These calculated values have been blurred a little, so none is exact.

For the Eb (energy cost of separating the pair) for B_Si⁻ + v_Si⁰ ⇌ (B_Si–v_Si)⁻ of B on Si's site next to a vacancy of Si in zinc-blende SiGe (F-43m, an ordered alloy) (remark: B_Si–v_Si can rearrange into a lower defect; B_Si(-1) can rearrange into a lower defect), approximate r2SCAN meta-GGA yields about 0.35 eV.
The approximate HSE06 hybrid DFT functional places the Eb (energy cost of separating the pair) for C_Al⁺ + v_Al²⁻ ⇌ (C_Al–v_Al)⁻ for a vacancy–C defect pair (v_Al–C_Al) in sapphire (aluminum oxide) (remark: v_Al can rearrange into a lower defect) at 2.8 eV.
If you need the Eb (energy cost of separating the pair) for Ga_Zn⁺ + Ga_Zn⁺ ⇌ (Ga_Zn–Ga_Zn)²⁺ for a Ga–Ga defect pair (Ga_Zn–Ga_Zn) in wurtzite zinc oxide, approximate r2SCAN meta-GGA gives -0.74 eV.
The approximate HSE06 hybrid DFT result for the Eb (energy cost of separating the pair) for Fermi energy at mid-gap of a vacancy–In defect pair (v_O–In_Hf) in monoclinic hafnia is 0.95 eV.
